Estimates, from a fitted model

Among its properties, Fe2Bi4O9 has an ML-estimated formation enthalpy of -1.40 eV/atom.